Estimated by a model fitted to DFT

[ML-HSE06] polar orthorhombic HfO2 in Pca21, nearest-neighbour configuration of P substituting for Hf and the Na_i defect (remark: shallow levels aren't counted): CBM-referenced depth of ε(+2/0) = 2.04 eV